La2ZnCu9Si8Pd [P31m]
functional: ML-DFT (r2SCAN)
zero-point energy: 35.9 meV/atom

monoclinic Os3Sb2S4 [No. 14]
functional: ML-r²SCAN+rVV10
zero-point energy: 44.4 meV/atom

gamma-AlO(OH) [No. 36]
functional: ML-r²SCAN+U+rVV10
zero-point energy: 148 meV/atom

Sr2AsAlF6 [C2/m]
functional: ML-DFT (r2SCAN)
zero-point energy: 46.2 meV/atom

orthorhombic ZnSO4 [No. 63]
functional: ML-DFT (r2SCAN)
zero-point energy: 91 meV/atom

RaSrSiS4 [P21/m]
functional: ML-r²SCAN+rVV10
zero-point energy: 39.3 meV/atom

Sr2CuO2I [R-3m]
functional: ML-r²SCAN+rVV10
zero-point energy: 39.5 meV/atom

monoclinic LiErP4O12 [No. 15]
functional: ML-DFT (r2SCAN)
zero-point energy: 99 meV/atom

hexagonal GaZr3N2 [No. 194]
functional: ML-DFT (r2SCAN)
zero-point energy: 51.1 meV/atom

trigonal SnBeFeF6 [No. 149]
functional: ML-r²SCAN+U
zero-point energy: 54.4 meV/atom

Ba2NiTeO6 [I4/mmm]
functional: ML-r²SCAN+U
zero-point energy: 56.8 meV/atom

cubic B4Sb3As [No. 215]
functional: ML-r²SCAN+rVV10
zero-point energy: 71.3 meV/atom

rhombohedral NaNdSe2 [No. 166]
functional: ML-r²SCAN+rVV10
zero-point energy: 23.5 meV/atom

monoclinic AgTaO2F2 [No. 14]
functional: ML-DFT (r2SCAN)
zero-point energy: 53.7 meV/atom

Sr4Mn3O10 [Cmce]
functional: ML-r²SCAN+U
zero-point energy: 62.8 meV/atom

monoclinic Pa2P3F [No. 12]
functional: ML-r²SCAN+rVV10
zero-point energy: 38.9 meV/atom